Machine-learning estimates (not first-principles results).

ML-HSE06 + spin-orbit coupling run on interface of In0.5625Ga0.4375As0.875Sb0.125 with AlAs0.75Sb0.25, coherently strained to (001)-oriented GaAs (remark: this method failed a lab check) finished: valence band offset E_v(In0.5625Ga0.4375As0.875Sb0.125) − E_v(AlAs0.75Sb0.25) = 0.48 eV
ML-hybrid DFT (HSE06) run on AcGd2YO8 (Cc) finished: predicted energy gap = 5.37 eV